Within ML-r²SCAN, Y2ZnGe2 in No. 12 is found to have a states at the Fermi level of 0.37 per eV per atom.

Within ML-r²SCAN, YNi3Ge7 in R-3c is found to have a states at the Fermi level of 0.27 per eV per atom.